1. MgTa44B90(20-1) surface (C2/m, monoclinic): ML-r2SCAN meta-GGA work function 4.58 eV
2. P41212 TeO2(110) on Pm-3m ThRh3(110): ML-r2SCAN+rVV10 (remark: this method failed a lab check) work of separation 2.90 J/m²
3. non-crystalline Te-Hf-As-Se (29 at.% Hf, 22 at.% As and 13 at.% Se, balance Te): ML-r2SCAN with HSE06's shift (remark: a learned potential made the glass; this method failed a lab check) predicted Tauc gap 1.41 eV
4. LiCd2TlS4(110) surface (I-42m, tetragonal): ML-r2SCAN meta-GGA surface energy 0.46 J/m²
5. non-crystalline zinc gallium tungsten oxide (Zn0.55Ga0.33W0.12O1.405): ML-r2SCAN+rVV10 (remark: a learned potential made the glass) density 5.71 g/cm³
6. In0.8125Ga0.1875As0.5625P0.4375–In0.4375Al0.5Ga0.0625As heterointerface, coherently strained to (110)-oriented GaP: ML-HSE06 + SOC (remark: this method failed a lab check) electron barrier from the first layer into the second 0.27 eV
7. non-crystalline SiYON (25.4 at.% Si, 14.3 at.% Y, 36.2 at.% O and 24.1 at.% N): ML-r2SCAN+rVV10 (remark: a learned potential made the glass) Young's modulus 126 GPa
8. Ca3MgAu2(114) surface (Immm, orthorhombic): ML-r2SCAN meta-GGA surface energy 0.66 J/m²
9. ordered Ga0.75Al0.25P (I-42m, tetragonal), point defect V_{P}, growth conditions giving the lowest defect formation energy: ML-r2SCAN with HSE06 band edges (remark: further charges may be stable) formation energy with Fermi level in mid gap 2.90 eV
10. Bi2P4O13 (C2/c), N on O's site: ML-HSE06 hybrid DFT (remark: further charges may be stable) transition level above valence band (+1/0) 0.68 eV
11. Ti24NbBi7O8 (P-6m2, hexagonal): ML-r2SCAN meta-GGA bulk modulus 133 GPa
12. non-crystalline SiBaON (27 at.% Si, 17.2 at.% Ba, 25.1 at.% O and 30.7 at.% N): ML-r2SCAN meta-GGA (remark: a learned potential made the glass) static dielectric constant 11.9